A fitted model's guesses for real and hypothetical materials:

Calculations on glassy Al2O3-SiO2-Sc2O3 (30.5 mol% SiO2 and 10.2 mol% Sc2O3, balance Al2O3) with ML-r2SCAN+rVV10 (remark: a learned potential made the glass) yield a modulus of elasticity of 132 GPa. With ML-r2SCAN+rVV10, we obtain for amorphous Si40Al38P13Ti9 oxide (remark: a learned potential made the glass) a modulus of elasticity of 79 GPa. Calculations on amorphous Co87Y10Nb3 with ML-r²SCAN (remark: a learned potential made the glass; the modulus is about 15% above a fully relaxed glass's) yield a modulus of elasticity of 125 GPa. Calculations on glassy Ge10Sb42Se30Te18 with ML-r2SCAN+rVV10 (remark: a learned potential made the glass) yield a modulus of elasticity of 22.6 GPa. With ML-r2SCAN+rVV10, we obtain for glassy Ge5Pt14Se47Ti34 (remark: a learned potential made the glass) a modulus of elasticity of 61 GPa. With ML-r2SCAN+rVV10, we obtain for glassy Si0.8Al0.2OxNy (N/(N+O) = 0.5) (remark: a learned potential made the glass) a modulus of elasticity of 170 GPa. Calculations on glassy Te0.84Ga0.16OxNy (N/(N+O) = 0.5) with ML-r2SCAN+rVV10 (remark: a learned potential made the glass) yield a modulus of elasticity of 44.8 GPa. Calculations on glassy In22S38Sb23Se17 with ML-r2SCAN+rVV10 (remark: a learned potential made the glass) yield a modulus of elasticity of 29.8 GPa. Calculations on glassy As39Ge7Se34Si20 with ML-r2SCAN+rVV10 (remark: a learned potential made the glass) yield a modulus of elasticity of 22.3 GPa. With ML-r2SCAN+rVV10, we obtain for amorphous Ba56Hf44 oxide (remark: a learned potential made the glass) a modulus of elasticity of 60 GPa. Calculations on amorphous Ta71Mg15Sr14 with ML-r²SCAN (remark: a learned potential made the glass; the modulus is about 15% above a fully relaxed glass's) yield a modulus of elasticity of 66 GPa. Calculations on amorphous Ge25Te37S33Se5 with ML-r2SCAN+rVV10 (remark: a learned potential made the glass) yield a modulus of elasticity of 17.8 GPa.